Estimated by a model fitted to DFT

rock-salt MgO, diffusion of interstitial S, 2- charge state
functional: ML-r2SCAN
migration barrier: 1.86 eV

ZB GaAs, As_Ga–Nb_Ga center
functional: ML-predicted HSE06
remark: shallow levels aren't counted
transition level above valence band (+2/+1): 0.56 eV

diamond cubic Si (Fd-3m, cubic), Pt_Si–Cr_i center
functional: estimated HSE06
remark: shallow levels aren't counted
transition level above valence band (+1/0): 0.36 eV

CaF2 (Fm-3m), Zr on Ca's site next to interstitial Na
functional: ML-predicted HSE06
remark: shallow levels aren't counted
transition level above valence band (+2/+1): 7.13 eV

zircon-type HfSiO4, Cu_Si–O_Si center
functional: surrogate HSE06
remark: shallow levels aren't counted
transition level above valence band (-2/-3): 3.81 eV

zinc-blende Si0.5Ge0.5, Ga_Si–S_Si center, atomically ordered alloy
functional: ML-HSE06
remark: shallow levels aren't counted
transition level below conduction band (+1/0): 0.37 eV

tetragonal ZrO2, diffusion of Zr-site Ca via Zr vacancies, 6- charge state
functional: ML-estimated r2SCAN
migration barrier: 2.98 eV

α-Al2O3 (R-3c), Fe on Al's site next to Y on Al's site
functional: ML-HSE06
binding energy (positive if they attract) (Fe_Al(-2) + Y_Al(0) → Fe_Al–Y_Al(-2)): 0.42 eV